{"formula": "Bi4SnS7", "sg": "P21/m", "xc": "ML-r2SCAN+rVV10", "electron effective mass [m_0]": 0.33}
{"formula": "LaSiP3", "sg": "P21/c, no. 14", "xc": "ML-r2SCAN meta-GGA", "electron effective mass [m_0]": 0.60}
{"formula": "Cs2La10Fe2I17", "sg": "C2/m, no. 12", "xc": "ML-r2SCAN+rVV10", "electron effective mass [m_0]": 4.9}
{"formula": "LiBe6PN6", "sg": "P21, no. 4", "xc": "ML-r2SCAN meta-GGA", "electron effective mass [m_0]": 0.66}
{"formula": "BaLu2F8", "sg": "P4/mmm", "xc": "ML-r2SCAN meta-GGA", "electron effective mass [m_0]": 0.57}
{"formula": "Ba2AgMoO6", "sg": "P21/c, no. 14", "xc": "ML-r2SCAN meta-GGA", "electron effective mass [m_0]": 1.21}
{"formula": "CoCr2HfO6", "sg": "R3, no. 146", "xc": "ML-r2SCAN+U", "electron effective mass [m_0]": 4.6}
{"formula": "MgVF6", "sg": "C2, no. 5", "xc": "ML-r2SCAN+U", "electron effective mass [m_0]": 20.0}
{"formula": "C14H15Cl2HgP3", "sg": "P-1, no. 2", "xc": "ML-r2SCAN+rVV10", "electron effective mass [m_0]": 3.2}
{"formula": "AlF3", "sg": "P4/nmm", "xc": "ML-r2SCAN meta-GGA", "electron effective mass [m_0]": 0.61}
{"formula": "Tb7PtI12", "sg": "R-3, no. 148", "xc": "ML-r2SCAN+rVV10", "electron effective mass [m_0]": 1.38}
{"formula": "CaPb5Br12", "sg": "C2/m, no. 12", "xc": "ML-r2SCAN+rVV10", "electron effective mass [m_0]": 0.56}
{"formula": "C4H14Br4N2Sn", "sg": "P21/c, no. 14", "xc": "ML-r2SCAN+rVV10", "electron effective mass [m_0]": 1.00}
{"formula": "Na3MnRh3Se8", "sg": "R-3m, no. 166", "xc": "ML-r2SCAN meta-GGA", "electron effective mass [m_0]": 0.59}
{"formula": "Cs7ScCu6OF20", "sg": "P21/c, no. 14", "xc": "ML-r2SCAN meta-GGA", "electron effective mass [m_0]": 10.4}
{"formula": "SrAg2ZrF8", "sg": "I-4c2, no. 120", "xc": "ML-r2SCAN meta-GGA", "electron effective mass [m_0]": 0.62}
{"formula": "LiCaIrH6", "sg": "F-43m", "xc": "ML-r2SCAN meta-GGA", "electron effective mass [m_0]": 0.57}
{"formula": "NaPuRhCl6", "sg": "P-31c, no. 163", "xc": "ML-r2SCAN+rVV10", "electron effective mass [m_0]": 13.4}
{"formula": "CrAs2BrO8", "sg": "C2/m, no. 12", "xc": "ML-r2SCAN+U", "electron effective mass [m_0]": 2.42}
{"formula": "Li4ReH6", "sg": "C2/c, no. 15", "xc": "ML-r2SCAN meta-GGA", "electron effective mass [m_0]": 1.90}
{"formula": "C6H28As4N2O20Ni4", "sg": "P-1", "xc": "ML-r2SCAN+rVV10", "electron effective mass [m_0]": 1.75}
{"formula": "Cs4AuHCl2", "sg": "P1", "xc": "ML-r2SCAN+rVV10", "electron effective mass [m_0]": 0.80}
{"formula": "Rb2NiBr5", "sg": "I4mm, no. 107", "xc": "ML-r2SCAN+U+rVV10", "electron effective mass [m_0]": 1.93}
{"formula": "Sr2GaNbO6", "sg": "C2/m, no. 12", "xc": "ML-r2SCAN meta-GGA", "electron effective mass [m_0]": 1.65}
{"formula": "KCaPO4", "sg": "P31c, no. 159", "xc": "ML-r2SCAN meta-GGA", "electron effective mass [m_0]": 0.55}
{"formula": "LaCeW2O8", "sg": "I-4, no. 82", "xc": "ML-r2SCAN+U", "electron effective mass [m_0]": 4.9}
{"formula": "KPdIO6", "sg": "P312", "xc": "ML-r2SCAN meta-GGA", "electron effective mass [m_0]": 3.7}
{"formula": "Sr39NdCu15HgO64", "sg": "P1, no. 1", "xc": "ML-r2SCAN+U", "electron effective mass [m_0]": 10.6}
{"formula": "Y3Zn4Cd2As3Se6", "sg": "Pc, no. 7", "xc": "ML-r2SCAN+rVV10", "electron effective mass [m_0]": 0.36}
{"formula": "C8H12BGaIAs4Se2", "sg": "C2/m", "xc": "ML-r2SCAN+rVV10", "electron effective mass [m_0]": 1.42}
{"formula": "Rb3SnH7", "sg": "P4/mbm, no. 127", "xc": "ML-r2SCAN meta-GGA", "electron effective mass [m_0]": 0.62}
{"formula": "Zn2SbBr", "sg": "I-42d, no. 122", "xc": "ML-r2SCAN+rVV10", "electron effective mass [m_0]": 0.145}